Estimates, from a fitted model

ML-estimated microhardness [HV]:
Ca0.931Sn1.5457Mg0.5152Al0.008 | 226
SrZnGe | 310
CeTbDyHoErPt5 | 425
CSnTa2 | 450
Gd2Fe14Au | 546
Al1.73Cu0.27 | 310
Mo1.47Mn1.53 (P63/mmc, No. 194) | 662
HfTiWC3 | 2691
HoB6 | 2349
Ba2CuGe3S10Ti | 340
Fe2NdSi2 | 675
AlB | 871